Surrogate-model predictions for real and hypothetical materials.

When Co_Mo in MoSe2 [#194] is calculated with ML-r2SCAN+rVV10 with HSE06 band edges (remark: further charges may be stable), the (-/0) level relative to the valence band maximum is 0.74 eV.
We ran ML-r2SCAN with HSE06 band edges on F_i in GaLiNa2F6 [#14] (remark: further charges may be stable) and found that its (-/0) level relative to the valence band maximum is 3.49 eV.
When Mn_K in Mn2TiCa3K4O9 [#71] is calculated with ML-DD-RSH-CAM (remark: further charges may be stable), the (-/0) level relative to the valence band maximum is 4.19 eV.
We ran ML-HSE06 on Zr_Sn in SnBiSbO6 [#163] (remark: further charges may be stable) and found that its (-/0) level relative to the valence band maximum is 3.33 eV.